ZnSnO3 (space group C2/c) / ML-r2SCAN (remark: without LO-TO splitting) / highest zone-center phonon: 703 cm⁻¹
Ga(OH)3 (space group R-3) / ML-r²SCANh (remark: without LO-TO splitting) / highest zone-center phonon: 3437 cm⁻¹